ML-r2SCAN predicts that the (0 0 1) surface of CsLiO₅Si₂ in P2₁ has an IP of 4.63 eV.

ML-r2SCAN+rVV10 gives the (10-11) surface of Al2Sn3Pb3O12 in R-3 a surface energy γ of 1.01 J/m².

ML-HSE06 predicts that Bi₄Li₃Mg₄NpS₁₄ in Cc has an electronic part of the relative permittivity (ε_el) of 6.85.

ML-HSE06 + spin-orbit coupling gives In0.5625Al0.4375As0.5Sb0.5/In0.125Al0.6875Ga0.1875Sb on AlSb(110) (remark: this method failed a lab check) a CBO (In₀.₁₂₅Al₀.₆₈₇₅Ga₀.₁₈₇₅Sb − In₀.₅₆₂₅Al₀.₄₃₇₅As₀.₅Sb₀.₅) of 0.70 eV.

ML-r2SCAN with HSE06 band edges predicts that interstitial Cu in Cu3AsS3 in Pnma (in the growth that favours it most) (remark: further charges may be stable) has a defect formation energy at mid-gap of 1.19 eV.

ML-r2SCAN+rVV10 predicts that tetragonal BiOF (001) with a cubic RuAl (100) overlayer (remark: this method failed a lab check) has a W_sep of 1.32 J/m².

ML-HSE06 with spin-orbit coupling where it matters, over all directions predicts that Bi₂O₅Sr₂ in Ima2 has an electron effective mass m* of 0.66 m₀.

ML-r2SCAN+rVV10 on a learned potential's paths predicts that Mnᵢ migration in Ce₂MnSe₄ in Pc (ion charge: 2, path: the easiest) has an activation energy for migration of 0.96 eV.